Sr2PdCu3Ge4 (P-4m2) | ML-r2SCAN meta-GGA | predicted electronic band gap 0.00 eV
Mg₇In₁₂Sn (R-3, #148) | ML-r2SCAN meta-GGA | predicted electronic band gap 0.00 eV
Al2CrTe4 (P-3m1) | ML-rev-vdW-DF2 | predicted electronic band gap 0.00 eV
PtAu₂Sn₃ (R-3c, #167) | ML-r2SCAN meta-GGA | predicted electronic band gap 0.00 eV
Pt₆B (P6₃/mmc, #194) | ML-r2SCAN meta-GGA | predicted electronic band gap 0.00 eV
CrPd12In3 (P4/mmm) | ML-r2SCAN meta-GGA | predicted electronic band gap 0.00 eV
Li₄AuGa₃ (R3m, #160) | ML-r2SCAN meta-GGA | predicted electronic band gap 0.00 eV
Pt₃Al₁₅Ge₄ (R-3m, #166) | ML-r2SCAN meta-GGA | predicted electronic band gap 0.00 eV
SrLu₄Co₄Cu₈Sn (P4/mmm, #123) | ML-r2SCAN meta-GGA | predicted electronic band gap 0.00 eV
Sr₃Dy₆Ag₃Os₂Pt₁₂ (F-43m, #216) | ML-r2SCAN meta-GGA (remark: 4f levels left out) | predicted electronic band gap 0.00 eV
TbGaSb₁₂Ru₁₉Pt₅ (P1, #1) | ML-r2SCAN meta-GGA (remark: 4f levels left out) | predicted electronic band gap 0.00 eV
EuGa₂I₆ (R3, #146) | ML-r2SCAN+rVV10 | predicted electronic band gap 0.96 eV
Ag₂NiF₅ (Pbcn, #60) | ML-r2SCAN meta-GGA | predicted electronic band gap 0.00 eV
Ca₃C₃N (Cmcm, #63) | ML-r2SCAN+rVV10 | predicted electronic band gap 0.10 eV
Mg₄BiTe₃ (P-1, #2) | ML-r2SCAN+rVV10 | predicted electronic band gap 0.13 eV
Sc₁₅Ta₉Ti₃B₄₃ (P-1, #2) | ML-r2SCAN meta-GGA | predicted electronic band gap 0.00 eV